Every entry in this file is a machine-learned estimate of what the listed functional would return, not a calculated or measured result. Some random noise has been added.

The estimated r²SCAN+rVV10 data give the work of separation (relaxed separated slabs minus the joined interface, per unit area, with the impurity on its preferred side) for Mg(0001)/B-terminated MgB2(0001) with phosphorus at 7.0 atoms per nm² between film and substrate (remark: this method has passed no lab check, and failed one on pairs that react) as 2.0 J/m2.
Our estimated r²SCAN+rVV10 estimate of the work of separation (relaxed separated slabs minus the joined interface, per unit area, with the impurity on its preferred side) for the interface between CuAu(101) and NaF(001) containing 6.4e14 atoms/cm² of chlorine (remark: this method failed a lab check: a work of adhesion's change between two substrates) is 0.3 J/m2.
What does estimated r²SCAN give for the work of separation (relaxed separated slabs minus the joined interface, per unit area, with the impurity on its preferred side) of Fe(110)/BaO-terminated BaTiO3(001) with 3.2 atoms of boron per square nanometre between film and substrate (remark: not checked against measurements)? about 1.2 J/m2.
Applied to the Ca(111)/ScB2(10-11) interface with fluorine at 1.22 monolayer coverage (remark: this method has passed no lab check, and failed one on pairs that react), estimated r²SCAN+rVV10 gives the relaxed separation work (lower of the values for leaving the impurity on the film or on the substrate) as about 1.52 J/m2.
Note that the estimated r²SCAN+rVV10 relaxed work of separation (cost per unit area of detaching the film, with the impurity on the more favourable face) for the Ba(110)/Ta2Si(112) junction incorporating boron at a dose of 7.6e14 cm^-2 (remark: this method has passed no lab check, and failed one on pairs that react) is 2.3 J/m2.
Based on estimated r²SCAN, the work of adhesion (energy per area to part the interface into relaxed surfaces, leaving the impurity where the energy is lower) for Ru(0001) on rock salt-structured TaN(001) with chromium at a dose of 2.1e14 cm^-2 where the two meet (remark: not checked against measurements) is estimated at 3.7 J/m2.
In the estimated r²SCAN description of the Bi(0001)-on-Ta2Si(101) interface carrying phosphorus at 0.86 monolayer coverage (remark: not checked against measurements), the relaxed work of separation (impurity left on the energetically preferred surface) is 0.4 J/m2.
The estimated r²SCAN+rVV10 relaxed separation work (lower of the values for leaving the impurity on the film or on the substrate) for N-terminated Ta2N(-12-11) coated with Sr(111), with carbon at 2.9 atoms per nm² at the boundary (remark: this method has passed no lab check, and failed one on pairs that react) is 1.9 J/m2.
Modelling ReB2(11-20) covered first with titanium at an areal density of 2.7 nm^-2 and then with Ag(111) (remark: not checked against measurements) with estimated r²SCAN, one finds that the relaxed separation work is 1.9 J/m2.
For C49-structured TiSi2(010) coated with Au(111), with 8.0e14 atoms/cm² of boron at the boundary (remark: this method has passed no lab check, and failed one on pairs that react), the relaxed interfacial work of separation at the estimated r²SCAN+rVV10 level of theory is 1.9 J/m2.
Estimated r²SCAN+rVV10 predicts the separation energy per unit area (after relaxation, impurity kept on the side that minimizes the energy) for the Al(111)/HfSi2(101) interface after the addition of 9.4e14 fluorine atoms per square centimetre (remark: this method has passed no lab check, and failed one on pairs that react) to be 1.29 J/m2.
When Co-terminated CoSi(111) covered first with 4.5 carbon atoms per square nanometre and then with Fe(110) (remark: this method has passed no lab check, and failed one on pairs that react) is treated with estimated r²SCAN+rVV10, the relaxed interfacial work of separation is 3.0 J/m2.
